Approximate values from a learned model for known or invented materials (not calculations):

[ML-r2SCAN] amorphous SiO2/HfO2 with an oxide layer of 50% B and 50% Be (remark: a learned potential made the glass; this method failed a lab check; the HfO2 is largely crystalline): V_t shift = 0.005 V
[ML-r2SCAN] a-SiO₂/a-HfO₂ (oxide layer: 75% Nd + 25% Tc) (remark: a learned potential made the glass; this method failed a lab check; the HfO2 is largely crystalline): V_t shift = -0.467 V
[ML-r2SCAN] a-SiO₂/a-HfO₂ (oxide layer: 50% Ag + 50% Mg) (remark: a learned potential made the glass; this method failed a lab check; the HfO2 is largely crystalline): V_t shift = -0.789 V
[ML-r2SCAN] a-SiO₂/a-HfO₂ (oxide layer: 50% Ag + 50% Dy) (remark: a learned potential made the glass; this method failed a lab check; the HfO2 is largely crystalline): V_t shift = -0.835 V
[ML-r2SCAN] amorphous SiO₂/HfO₂ stack with a layer of thallium oxide (remark: a learned potential made the glass; this method failed a lab check; the HfO2 is largely crystalline): V_t shift = -1.157 V
[ML-r2SCAN] a-SiO₂/a-HfO₂ (oxide layer: 50% Tb + 50% Ta) (remark: a learned potential made the glass; this method failed a lab check; the HfO2 is largely crystalline): V_t shift = -0.189 V
[ML-r2SCAN] amorphous SiO2/HfO2 with an oxide layer of 75% Pb and 25% Nb (remark: a learned potential made the glass; this method failed a lab check; the HfO2 is largely crystalline): V_t shift = -0.725 V
[ML-r2SCAN] a-SiO₂/a-HfO₂ (oxide layer: 50% Al + 50% P) (remark: a learned potential made the glass; this method failed a lab check; the HfO2 is largely crystalline): V_t shift = -0.103 V
[ML-r2SCAN] amorphous SiO2/HfO2 with an oxide layer of 75% Bi and 25% La (remark: a learned potential made the glass; this method failed a lab check; the HfO2 is largely crystalline): V_t shift = -0.712 V
[ML-r2SCAN] a-SiO₂/a-HfO₂ (oxide layer: 75% Ce + 25% Ca) (remark: a learned potential made the glass; this method failed a lab check; the HfO2 is largely crystalline): V_t shift = -0.546 V
[ML-r2SCAN] a-SiO₂/GaO_x/a-HfO₂ (3.6×10¹⁴ Ga atoms/cm² in the interlayer) (remark: a learned potential made the glass; this method failed a lab check; the HfO2 is largely crystalline): V_t shift = 0.134 V
[ML-r2SCAN] a-SiO₂/a-HfO₂ (oxide layer: 75% Dy + 25% Tc) (remark: a learned potential made the glass; this method failed a lab check; the HfO2 is largely crystalline): V_t shift = -0.334 V
[ML-r2SCAN] a-SiO₂/a-HfO₂ (oxide layer: 75% Tm + 25% La) (remark: a learned potential made the glass; this method failed a lab check; the HfO2 is largely crystalline): V_t shift = -0.359 V
[ML-r2SCAN] a-SiO₂/a-HfO₂ (oxide layer: 75% Zr + 25% Mo) (remark: a learned potential made the glass; this method failed a lab check; the HfO2 is largely crystalline): V_t shift = -0.143 V
[ML-r2SCAN] a-SiO₂/a-HfO₂ (oxide layer: 75% Al + 25% P) (remark: a learned potential made the glass; this method failed a lab check; the HfO2 is largely crystalline): V_t shift = 0.055 V
[ML-r2SCAN] amorphous SiO2/HfO2 with an oxide layer of 50% Li and 50% Y (remark: a learned potential made the glass; this method failed a lab check; the HfO2 is largely crystalline): V_t shift = -0.668 V